| formula | symmetry | method | hyperbolic bandwidth [eV] |
|---|---|---|---|
| TiRh6Zn5 | Cmmm | ML-r2SCAN | 0.00 |